Machine-learning estimates for known or invented materials (not first-principles results).

* monoclinic Pd3CuAu4 (space group C2/m, #12): ML-r²SCAN, quasi-harmonic to first order mean linear thermal expansion at 300 K by r2SCAN 14.4 10⁻⁶/K
* tetragonal TcAg8Po2F20 (space group P4_2/mnm, #136): ML-HSE06 predicted band gap 2.95 eV
* orthorhombic Tl2SiO3(100) slab (space group Cmc2_1, #36): ML-r2SCAN ionization energy 5.22 eV
* largely disordered CdZr/a-HfO2 interface, with 4.5 interfacial O atoms per nm²: ML-r2SCAN (remark: a learned potential made the glass) unrelaxed work of separation 3.67 J/m²
* RuGa on top of AlGaN2(0001): ML-r2SCAN interface energy 1.83 J/m²
* crystalline ReC on amorphous Al2O3: ML-r2SCAN (remark: a learned potential made the glass; this method failed a lab check) effective work function 4.35 eV
* monolayer Bi2Te3 on Ag(111): ML-r²SCAN+rVV10 unrelaxed work of separation 0.80 J/m²
* Ti2AgZn (space group P4mm): ML-r2SCAN predicted band gap 0.00 eV
* Sn(100)/LaInO3(010) (orthorhombic perovskite type) interface: ML-r²SCAN+rVV10 (remark: this method failed a lab check) work of separation 1.63 J/m²
* a-(La2O3)0.351(TiO2)0.649: ML-r²SCAN with HSE06's shift (remark: a learned potential made the glass; this method failed a lab check) predicted Tauc gap 4.57 eV
* monoclinic Li25Zr12CN23 (space group Cm, #8): ML-r2SCAN formation energy -1.25 eV/atom
* a-Ge5As23Se42S30 (at.%): ML-r²SCAN+D3 (remark: a learned potential made the glass) predicted gap without tail states 1.88 eV